1. In2MgP2O7 (P21/c, #14): ML-r2SCAN conduction-band effective mass 0.92 m_0